Approximate values from a learned model for materials that may not exist

Crystal; Space group; Case; Functional; Remark; Result
bilayer GeAsS; -; -; ML-r2SCAN+rVV10; this method failed a lab check; work of separation 0.263 J/m²
ordered spinel Li2MgMn3O8; -; -; ML-r²SCAN; -; bulk modulus 134 GPa
CuPd3Pt; Pnma, No. 62; -; ML-r²SCAN; -; predicted band gap 0.00 eV
AlGaAs2 (110)–Nb4N5 interface; -; -; ML-r2SCAN with HSE06 band edges; this method failed a lab check; electron barrier 1.00 eV
TiSn7O16; Immm, No. 71; -; ML-HSE06; -; static dielectric constant 14.6
In3Sb2Ir4Cl3O12; P4/mmm; temperature: 300; ML-r2SCAN+rVV10; -; mean lattice thermal conductivity with one isotope of each element at 300 K by the Boltzmann equation in r2SCAN 6.0 W/(m K)
amorphous B65Al35 oxynitride with 20% N; -; -; ML-r2SCAN+rVV10; a learned potential made the glass; formation energy -2.37 eV/atom
Ca5Nb4O15; P-3c1, No. 165; neutral vacancy on the O sublattice, O-rich regime; ML-HSE06; -; formation energy 5.86 eV
Pt (110)–single-layer BiOBr interface; -; -; ML-r2SCAN+rVV10 with HSE06 band edges; this method failed a lab check; electron barrier -0.24 eV
β-Al1.25In0.25Ga0.5O3/β-Ga0.5Al1.5O3 heterostructure, pseudomorphic on β-Al0.25Ga1.75O3(010); -; -; an ML model of a dielectric-dependent hybrid+SOC; this method failed a lab check; hole barrier from the first layer into the second -0.01 eV
FrZnO; Cmcm; -; ML-r2SCAN and r2SCAN+rVV10; -; static dielectric constant 9.2
hexagonal GaN (11-20) with a TaN (11-20) (P-6m2) overlayer; -; -; ML-r2SCAN+rVV10; this method failed a lab check; work of separation 2.94 J/m²